Estimates, from a fitted model

Columns: ML-estimated band gap [eV]; ML-estimated total thermal conductivity [W/mK]; ML-estimated melting point T_m [K]; ML-estimated atomic volume Ω [Å³]; ML-estimated ΔH_f [eV/atom]
Lu0.6Dy0.4VO4: 3.63, 6.5, 1999, 13.1, -3.1
NdCrSe0.1S2.9: 1.14, 1.6, 1717, 19.0, -1.6
GePd0.4Fe0.6S3: 1.49, 3.2, 1084, 21, -0.50
Mg2ZnGe3P6: 2.05, 12, 1251, 21, -0.36
K2Cd0.7Zn2.3S4: 3.40, 1.2, 1267, 23, -1.1
Ru0.8I0.2S1.9: 1.21, 7.3, 1459, 16.8, -0.57
Sr0.95Ba0.05Li4B2O6: 6.57, 2.3, 1388, 10.4, -2.7
GaSi3N5: 5.08, 25, 2103, 10.9, -1.1
TlSn0.11Ge0.89Br3 (R3m): 2.51, 0.27, 520, 33, -0.78
YI0.35Br0.65O: 4.91, 3.1, 1649, 22, -3.2
Na2Cd3Se4: 2.13, 1.2, 1171, 26, -0.9
BN0.95S0.05: 5.45, 90, 1828, 8.8, -1.3
CsS8Y5: 2.29, 1.7, 1911, 26, -2.3
As2S0.2Se2.8: 1.85, 1.0, 617, 26, -0.16
AgAs3SSe4: 1.57, 0.70, 668, 24, -0.14
FeO0.96S0.04: 1.56, 5.0, 1645, 10.4, -1.4
BaHoCuSe3: 1.98, 1.2, 1558, 25, -1.8
Zn0.9Ni0.1O (P63mc): 3.28, 13, 1985, 11.8, -1.8
Li2Zn3Te4: 2.42, 1.9, 1166, 26, -0.74
Mn0.9Cd0.1I2 (P-3m1): 3.89, 1.1, 865, 35, -0.78
Hf0.2Ta0.8N0.5O1.5: 2.28, 3.4, 2176, 11.3, -2.7
CsGd3YLuO8: 5.05, 1.5, 2323, 15.7, -3.6
VAgI2Cl0.03O7.97: 2.22, 0.9, 733, 14.4, -0.8
Sb2Te0.25Se2.75: 0.91, 0.71, 839, 27, -0.23